# Output of a DFT surrogate for real and hypothetical materials (not calculations)

formula	symmetry	system	theory	remark	result
ZrCu2Al	Fm-3m, #225	(210)-oriented surface	ML-r2SCAN	-	WF 3.96 eV
Ti2Ga3 on InAs (100)	-	-	ML-r2SCAN	-	interface energy 0.63 J/m^2
Si channel with an a-Si0.9Mg0.1O1.9 dielectric	-	-	ML-r2SCAN with hybrid band edges	a learned potential made the glass; this method failed a lab check	conduction band offset of the insulator with respect to the semiconductor 2.89 eV
Co2Sn3S3	R-3, #148	S on the Sn site (S_Sn)	ML-r2SCAN with HSE06 band edges	further charges may be stable	(0/-) thermodynamic transition level above the valence band edge 0.49 eV
tetragonal NbAs (001)/hexagonal BeO (11-20) stack	-	-	ML-r2SCAN+rVV10	this method failed a lab check	W_sep 1.38 J/m^2
LiInS2	Pna21	-	ML-r2SCAN	-	static k value 7.5
MgSSe (37.5% Se)/InAlAs (93.75% In) on a (001) AlP0.3125Sb0.6875 substrate	-	-	ML-HSE06+SOC	this method failed a lab check	valence band offset of the first layer with respect to the second layer -1.96 eV
ReHF6	P-1, #2	-	ML-r2SCAN+rVV10	-	hole effective mass 18.4 m0
melt-quenched amorphous (ZrO2)0.765(Sc2O3)0.13(La2O3)0.105	-	-	ML-r2SCAN	a learned potential made the glass	low-frequency dielectric constant 23.7
film of Ir (111) on NaTaO3 (010)	-	-	ML-r2SCAN+rVV10 with HSE06 band edges	-	Schottky barrier height for electrons 0.99 eV
Pa4Nb2Ni3O18	P2/c, #13	-	ML-r2SCAN+U	-	electron band mass 12.3 m0
melt-quenched amorphous Sb33P34Se22S11 (at.%)	-	-	ML-r2SCAN+rVV10	a learned potential made the glass	energy of formation from the elements 0.01 eV per atom
amorphous SiO2/HfO2 with an oxide layer of 50% Pb and 50% Ti	-	-	ML-r2SCAN	a learned potential made the glass; this method failed a lab check; the HfO2 is largely crystalline	ΔVth -0.487 V
Y6PdBr10	P-1, #2	-	ML-r2SCAN+rVV10	-	hole effective mass 1.24 m0
CoSrF5	P-1, #2	-	ML-r2SCAN	-	electronic part of the relative permittivity (εel) 2.57
HfZr10Ta2As4Rh6	P-6m2	-	ML-r2SCAN	-	intrinsic resistivity at 300 K 84 uOhm cm
melt-quenched amorphous (Nb2O5)0.85(Al2O3)0.15	-	-	ML-r2SCAN+rVV10	a learned potential made the glass	energy of formation from the elements -2.88 eV per atom
K3SbSe4	I-43m, #217	-	ML-HSE06	-	electronic part of the relative permittivity (εel) 4.27
melt-quenched amorphous Ge0.59Mg0.41O0.828N0.508	-	-	ML-r2SCAN	a learned potential made the glass	form. energy -1.78 eV per atom
YPb3 on AlSb(001)	-	-	ML-r2SCAN	-	interface energy 0.04 J/m^2
ML HfS2 on an In (101) electrode	-	-	ML-r2SCAN+rVV10 with HSE06 band edges	this method failed a lab check	Schottky barrier height for electrons 0.24 eV
Zr13O24(SO4)2	Cmmm, #65	-	ML-HSE06	-	predicted VBM–CBM gap 4.77 eV
film of cubic Ni3Si (100) on 4H SiC (11-20)	-	-	ML-r2SCAN+rVV10 with HSE06 band edges	this method failed a lab check	Schottky barrier height for electrons 1.70 eV
Y4Mg3Ga2Si3N12	Imm2, #44	-	ML-r2SCAN	-	static k value 19.2
BiTcO5	P-1	-	ML-r2SCAN	-	electronic part of the relative permittivity (εel) 4.40
Cu2ZnGe2S5	Cm, #8	-	ML-r2SCAN	without LO-TO splitting	ω_max(Γ) 372 cm⁻¹
ScSi on β-Ga2O3 (-201)	-	-	ML-r2SCAN	-	interface energy -4.48 J/m^2
NbCu2Zn4	Cmmm	-	ML-r2SCAN	-	predicted VBM–CBM gap 0.00 eV
Bi-II	-	dilute solid solution of gallium	ML-r2SCAN+rVV10	-	solution energy relative to the elemental solute 0.42 eV
NiGe on 4H-SiC (000-1)	-	-	ML-r2SCAN with HSE06 band edges	this method failed a lab check	Schottky barrier height for electrons 1.40 eV
Ag5Si2	C2/c, #15	(11-1)-oriented surface	ML-RPBE	-	specific surface energy 0.53 J/m^2
Sc2Pt on GaN(0001)	-	-	ML-r2SCAN with HSE06 band edges	this method failed a lab check	Schottky barrier height for electrons 0.73 eV